Formula & Method & Schottky barrier to the conduction band [eV] \\
\hline
Co (0001)/thortveitite-type Y$_{2}$Si$_{2}$O$_{7}$ (110) interface & ML-r2SCAN+rVV10 with HSE06 band edges & 2.48 \\